Surrogate-model predictions for materials that may not exist

## Pnma LaInO₃(110)/Pnma SrZnO₂(001) interface
ML-r²SCAN+rVV10 results
remark: this method failed a lab check
work of separation per unit area: 1.9 J m⁻²

## CrMn2As3 [Pm], (001) surface
ML-RPBE results
adsorption energy of CO calculated with the RPBE functional: -1.0 eV

## Fe₃Al₄N₅ (iron aluminum nitride) [C222, #21], neutral N vacancy, nitrogen chemical potential at its upper limit
ML-r²SCAN results
formation energy: 2.7 eV

## monolayer ZrS2 on Ir(111)
ML-r²SCAN+rVV10 with HSE06 band edges results
remark: this method failed a lab check
n-type Schottky barrier height: 0.7 eV

## Pt₇Be₃H₂ (platinum beryllium hydride) [Cmmm, #65], (010)-oriented surface
an ML model of the study of adsorption in HSE06 (starting from r²SCAN's structures) results
fluorine adsorption energy calculated with the HSE06 hybrid functional: 0.2 eV

## Ca-Ni-Pd-Zn compound Ca₂NiPdZn [P4₂/nmc, #137]
ML-r²SCAN results
B0: 61 GPa

## Pb-terminated PbTiO₃(100) covered by Co(0001)
ML-r²SCAN+rVV10 with HSE06 band edges results
n-type Schottky barrier height: 1.1 eV

## lithium (Li) [I4₁/amd, #141], dilute solid solution of tungsten
ML-r²SCAN results
dissolution energy from the elemental solute: 2.2 eV